Calculated results with some random noise added

approximate r2SCAN predicts that diffusing N interstitials in charge state +3 in TiO2 (anatase) has a migration enthalpy (in all three dimensions) of 1.08 eV.

approximate HSE06 predicts that substitutional Cu on the Zn sublattice diffusing with a Zn vacancy, q = -2 in ZnSe (zinc-blende, unpaired electrons: 1) has a migration barrier (in all three dimensions) of 1.59 eV.

approximate HSE06 gives S hopping via vacancies in GeO2 [P3121] (α-quartz, on O's site, paired with a vacancy of O, charge 0) (remark: The program warned of excitonic_instability at the lowest form or on the highest hop, so an electronic state may not be the lowest; At the highest saddle the closed shell isn't the lowest electronic state) an energy barrier for diffusion (excluding formation) (along [0 0 1]) of 3.66 eV.

approximate HSE06 predicts that interstitial B atoms [+3] in In2O3 [Ia-3] (bixbyite) has a rate-limiting migration barrier (in all three dimensions) of 2.33 eV.

approximate r2SCAN predicts that S on the O site paired with a O vacancy in the +2 charge state in zircon, ZrSiO4 has an activation energy for migration (in all three dimensions) of 2.63 eV.

approximate HSE06 gives C(O) diffusing via V(O) [-2] in Al2O3 [C2/m] (θ-phase) (remark: At the highest saddle the closed shell isn't the lowest electronic state) a long-range migration barrier (along [0 1 0]) of 4.08 eV.

approximate r2SCAN gives mobile interstitial F in the +1 charge state in rock-salt MgO (remark: At the highest saddle the closed shell isn't the lowest electronic state) a diffusion barrier (in all three dimensions) of 2.12 eV.

approximate r2SCAN gives interstitial B atoms, q = +3 in HfO2 [Pca21] (polar orthorhombic) a diffusion barrier (along [0 0 1]) of 0.29 eV.

approximate r2SCAN predicts that the Zn interstitial carrying total charge +2 in AlN [P63mc] (wurtzite) has a long-range migration barrier (within the (0 0 1) plane) of 0.85 eV.

approximate r2SCAN gives diffusing H interstitials with charge -1 in zinc-blende BAs a long-range migration barrier (in all three dimensions) of 1.34 eV.

approximate r2SCAN gives interstitially diffusing La in charge state +3 in ZrO2 (monoclinic) an energy barrier for diffusion (excluding formation) (along [1 -1 0]) of 1.71 eV.

approximate HSE06 predicts that the Ge_Ga-V_Ga pair in charge state -2 in wurtzite GaN has an energy barrier for diffusion (excluding formation) (within the (0 0 1) plane) of 2.84 eV.

approximate r2SCAN gives the +3 state of the Ga interstitial in LaAlO3 [R-3c] (rhombohedral) a migration barrier (along [1 2 -1]) of 0.72 eV.